Task: estimate the ML-HSE06 result for Sr4FrBrO3F8 in P-1, No. 2.
Answer: optical permittivity ε_opt 2.27

Q: What does ML-r²SCAN and r²SCAN+rVV10 give for Zr5O2N4I4 in P-3m1, No. 164?
A: The optical permittivity ε_opt is 6.30.

Task: estimate the ML-HSE06 result for ZnCN2 in R-3m.
Answer: optical permittivity ε_opt 4.31

Task: estimate the ML-HSE06 result for ZnZrF6 in R-3m.
Answer: optical permittivity ε_opt 2.08

Task: estimate the ML-r²SCAN and r²SCAN+rVV10 result for Na5Li5TlInF16 in P-1.
Answer: optical permittivity ε_opt 2.10

Q: What does ML-HSE06, on the structure from HSEsol give for K2V4S13Te in P1, No. 1?
A: The optical dielectric constant ε_∞ calculated with HSE06 is 6.05.

Q: What does ML-HSE06, on the structure from r²SCAN give for NaReO4 (sodium perrhenate) in I4_1/a, No. 88?
A: The optical dielectric constant ε_∞ calculated with HSE06 is 2.86.

Q: What does ML-PBEsol+U, on the structure from r²SCAN+rVV10 give for Al2Pa2CaO8 in R-3m, No. 166?
A: The optical permittivity ε_opt is 5.95.

Task: estimate the ML-r²SCAN+U and HSE06 result for Sn2Ni3CoF14 in P-1, No. 2.
Answer: optical permittivity ε_opt 2.49

Q: What does ML-r²SCAN give for SiOI2 in P-3m1?
A: The optical permittivity ε_opt is 3.62.

Task: estimate the ML-HSE06 result for Ag2Al7BTe13 in R-3m, No. 166.
Answer: optical permittivity ε_opt 7.51

Task: estimate the ML-HSE06, on the structure from r²SCAN+U result for CuSc2GaO6 in Ibca.
Answer: optical permittivity ε_opt 5.19

Q: What does ML-r²SCAN+U and HSE06 give for Ba6BiFeB6O18 in R-3, No. 148?
A: The optical permittivity ε_opt is 3.39.

Q: What does ML-HSE06 give for Np6Rb4CsFrO24 in R3m, No. 160?
A: The optical permittivity ε_opt is 3.64.

Q: What does ML-HSE06 give for CrGeF5 in C2/c, No. 15?
A: The optical permittivity ε_opt is 2.54.

Q: What does ML-LDA give for CuB2O4 (copper metaborate) in P2_1, No. 4?
A: The optical permittivity ε_opt is 3.96.

Q: What does ML-HSE06 give for C14H28N2O6 in C2, No. 5?
A: The optical permittivity ε_opt is 2.36.

Task: estimate the ML-r²SCAN result for In2CdSiP4 in P-42m, No. 111.
Answer: electronic dielectric permittivity ε_el (r2SCAN meta-GGA) 9.7

Task: estimate the ML-r²SCAN result for Li2CrO4 (lithium chromate) in Pm, No. 6.
Answer: electronic dielectric permittivity ε_el (r2SCAN meta-GGA) 3.01

Q: What does ML-r²SCAN and r²SCAN+rVV10 give for KNdSe2 in Cmm2?
A: The optical permittivity ε_opt is 5.21.

Task: estimate the ML-r²SCAN result for Cd4S5H2 in P-3m1, No. 164.
Answer: optical permittivity ε_opt 5.60

Q: What does ML-HSE06, on the structure from r²SCAN+U give for Pt2PbO6 in Pbcn, No. 60?
A: The optical permittivity ε_opt is 7.90.

Q: What does ML-r²SCAN give for Lu2Ti2O7 (lutetium titanate) in C2/m, No. 12?
A: The electronic dielectric permittivity ε_el (r2SCAN meta-GGA) is 4.01.

Q: What does ML-r²SCAN and PBEsol+U give for Fe2ZnS4 in Ama2, No. 40?
A: The optical permittivity ε_opt is 9.3.